Machine-learning estimates, not calculations

formula	space group	system	functional	result
4H-SiC	P63mc, hexagonal	As–Be complex (As_Si–Be_i)	ML-estimated DFT-HSE06	binding energy of the complex for (As_Si–Be_i)^+ from As_Si^+ + Be_i^0 (positive = bound) 0.23 eV
zinc-blende GaP	-	Fe–Ta complex (Fe_Ga–Ta_Ga)	ML-DFT-HSE06	binding energy of the complex for Fermi level at the valence band maximum (positive = bound) 0.12 eV
monoclinic HfO2	P21/c, monoclinic	Mo–C complex (Mo_Hf–C_i)	estimated DFT-HSE06	binding energy of the complex for (Mo_Hf–C_i)^6+ from Mo_Hf^2+ + C_i^4+ (positive = bound) -1.8 eV
rhombohedral perovskite LaAlO3	-	Be–Hf complex (Be_Al–Hf_Al)	ML-predicted DFT-HSE06	binding energy of the complex for (Be_Al–Hf_Al)^0 from Be_Al^- + Hf_Al^+ (positive = bound) 0.33 eV
α-quartz SiO2	P3221	As on Si's site next to Hf on Si's site	ML-estimated DFT-HSE06	binding energy of the complex for (As_Si–Hf_Si)^+ from As_Si^+ + Hf_Si^0 (positive = bound) 0.26 eV
romarchite (SnO)	-	Si–Zn complex (Si_Sn–Zn_Sn)	ML-estimated DFT-HSE06	binding energy of the complex for (Si_Sn–Zn_Sn)^0 from Si_Sn^0 + Zn_Sn^0 (positive = bound) 0.18 eV
zircon-type HfSiO4	-	Mo–F complex (Mo_Si–F_i)	ML-predicted DFT-HSE06	binding energy of the complex for Fermi level in the middle of the gap (positive = bound) 1.09 eV
bixbyite In2O3	-	Be–Ti complex (Be_In–Ti_In)	surrogate DFT-HSE06	binding energy of the complex for Fermi level at the host's own trapped hole's level (positive = bound) -0.02 eV
zinc-blende ZnS	F-43m, cubic	Al-for-Zn substitution complexed with a vanadium interstitial defect	ML-predicted DFT-HSE06	binding energy of the complex for Fermi level in the middle of the gap (positive = bound) -0.37 eV
diamond (C)	-	S–Li complex (S_C–Li_i)	surrogate DFT-HSE06	binding energy of the complex for (S_C–Li_i)^2+ from S_C^+ + Li_i^+ (positive = bound) -0.36 eV
cubic GaAs	-	Mg–Ti complex (Mg_Ga–Ti_Ga)	ML-DFT-HSE06	binding energy of the complex for (Mg_Ga–Ti_Ga)^- from Mg_Ga^- + Ti_Ga^0 (positive = bound) 0.04 eV
sapphire (Al2O3)	-	Na–Zr complex (Na_Al–Zr_Al)	surrogate DFT-HSE06	binding energy of the complex for (Na_Al–Zr_Al)^2- from Na_Al^2- + Zr_Al^0 (positive = bound) 0.29 eV
diamond cubic Si	-	F interstitial defect complexed with a vanadium interstitial defect	surrogate DFT-HSE06	binding energy of the complex for (F_i–vanadium_i)^0 from F_i^- + vanadium_i^+ (positive = bound) 1.31 eV
beta-Ga2O3	-	vacancy–Li complex (V_Ga–Li_i)	ML-predicted DFT-HSE06	binding energy of the complex for neutral pair from neutral constituents (positive = bound) 4.49 eV
zinc-blende InP	-	Fe–F complex (Fe_In–F_i)	ML-DFT-HSE06	binding energy of the complex for (Fe_In–F_i)^- from Fe_In^0 + F_i^- (positive = bound) 0.14 eV
wurtzite AlN	-	C–N complex (C_i–N_i)	ML-DFT-HSE06	binding energy of the complex for (C_i–N_i)^3+ from C_i^2+ + N_i^+ (positive = bound) 1.69 eV